Formula, Symmetry, Functional, Colour CIELAB (L*)
Pt₄Al₆YBa₄, P4/mnc, ML-r2SCAN, 76.7
Ir₂AgAl₃Mg₆, P4/mmm, ML-r2SCAN, 83.6
Sn₃UPm, P4/mmm, ML-r2SCAN, 79.6
LaMgPd4Ga2, R-3m, ML-r2SCAN, 82.0
Au₅Ge, P1̄, ML-r2SCAN, 86.4
VCa2, I4/mmm, ML-r2SCAN, 79.4
MnCoGe2, P21/m, ML-r2SCAN, 75.5
Sc₂TaGeC, P4/mmm, ML-r2SCAN, 73.2
Nb₂Lu₂C₃, C2/m, ML-r2SCAN, 70.9
Bi₂CaO₅, Cmcm, ML-r2SCAN, 43.8
Rh2CuSi2, Pmma, ML-r2SCAN, 73.4
CaRuGaSn, Amm2, ML-r2SCAN, 74.8
PtAgSi₃, P2₁/m, ML-r2SCAN, 75.7
InZr₄SiN₂, P6̄m2, ML-r2SCAN, 78.3
Bi₃Zr₂La, P3̄m1, ML-r2SCAN+rVV10, 71.6
In₈OsLa₂, P4/mmm, ML-r2SCAN, 83.1
LiLa₄SeS₂, P2/m, ML-r2SCAN+rVV10, 64.8
ordered Mg₀.₅Zn₂.₅Ge, P4/mmm, ML-r2SCAN, 88.7
Ga₅NiZr₂, P3m1, ML-r2SCAN, 77.2
Ti₃SrN, I4/mcm, ML-r2SCAN, 75.0
Ru₂EuAs₂, I4/mmm, ML-r2SCAN, 72.9
Ni₃Ca₂Si₅, C2/c, ML-r2SCAN, 75.5
In₂HfScC₄, R3m, ML-r2SCAN, 70.4
LiMnFeIrPt2, P4/mmm, ML-r2SCAN, 83.1